Estimated by a model fitted to DFT

With ML-HSE06, we obtain for Co at an interstitial site and Ti substituting for Zr on neighbouring sites in monoclinic ZrO2 (remark: shallow levels aren't counted) a 0/-1 thermodynamic level (from VBM) of 4.14 eV.

With ML-predicted hybrid DFT (HSE06), we obtain for a nitrogen atom occupying an oxygen lattice site next to a vanadium interstitial defect in baddeleyite-type HfO2 (remark: shallow levels aren't counted) a (2+/+) double donor level above the valence band of 3.03 eV.

With ML-predicted HSE06, we obtain for a Se atom occupying an O site beside Sc replacing an Al atom in α-Al2O3 (remark: shallow levels aren't counted) a E(0/-2) − E_VBM of 7.61 eV.

Calculations on scandium substituting for silicon beside substitutional chlorine on the carbon sublattice in 4H-SiC with ML-HSE06 (remark: shallow levels aren't counted) yield a transition level above valence band (-1/-2) of 3.11 eV.

With surrogate HSE06, we obtain for Br substituting for O paired with P at a Si site in α-quartz SiO2 (remark: shallow levels aren't counted) an energy of the 0/-2 transition above the valence band top of 7.07 eV.